C19H20O (Cmc21), H vacancy by ML-DD-RSH-CAM (remark: further charges may be stable) -> E(0/1-) - E_VBM 4.80 eV
KCuS (Pnma), La_S by ML-r2SCAN with HSE06 band edges (remark: further charges may be stable) -> E(0/1-) - E_VBM 2.39 eV
amorphous Te75Hf25 oxide by ML-r2SCAN+rVV10 (remark: a learned potential made the glass) -> density 6.16 g/cm3
α-SrTa2O6(100) on a monoclinic HfS3(001) substrate by ML-r2SCAN+rVV10 (remark: this method failed a lab check) -> interface separation energy 0.34 J/m²